Estimates from a network trained on simulations for materials that may not exist.

Compound & Space group & Case & Method & Remark & Result \\
\hline
orthorhombic K$_{6}$LiMg$_{4}$AlSb$_{2}$As$_{4}$ & #21 & - & ML-r2SCAN+rVV10 & - & estimated band-gap energy 1.51 eV \\
ReSi on amorphous HfSiO4 with 7 O/nm² between them & - & - & ML-r²SCAN & a learned potential made the glass; this method failed a lab check & WF_eff 4.77 eV \\
orthorhombic Cu$_{2}$RhGe & #69 & (100) facet & ML-RPBE & - & H adsorption energy (RPBE) -0.23 eV \\
monoclinic Ca$_{9}$Mn$_{2}$N$_{8}$ & #8 & - & ML-r²SCAN & without LO-TO splitting & top zone-centre optical mode 758 cm⁻¹ \\
Mn$_{5}$Si$_{3}$ on an InAs(001) substrate & - & - & ML-r²SCAN & - & specific interface energy γ$_{i}$ 2.27 J/m² \\
monoclinic aluminum tantalate & #13 & Al self-interstitial (Al$_{\mathrm{i}}$) & ML-r2SCAN with HSE06 band edges & further charges may be stable & (+/0) defect level above the top of the valence band 4.75 eV \\
Mo-terminated MoC(0001) covered by Pb(111) & - & - & ML-r2SCAN+rVV10 & this method failed a lab check & work of separation 2.41 J/m² \\
ZnInMoF6 & P312 & - & ML-r2SCAN+U & - & hole effective mass 2.00 m_e \\